Estimates, from a fitted model

Columns: ML-estimated shear sound velocity [km/s]; ML-estimated Young modulus [GPa]; ML-estimated thermal conductivity [W/mK]
La₃Sb₀.₀₃In₀.₉₇Ge₀.₅S₇, 2.41 71 0.94
Kr₀.₉₄Tm₀.₀₆, 0.99 5.6 2.52
Fe₂.₉₉Nd₀.₀₁O₄ (iron neodymium oxide), 3.50 169 5.6